Approximate values from a learned model (not calculations):

ML-r2SCAN predicts that the LaAu₂In₂(302) surface (Pnma) has a workfunction of 3.80 eV. ML-r2SCAN gives the (110) surface of Ta3W5InS (P4mm) a workfunction of 4.48 eV.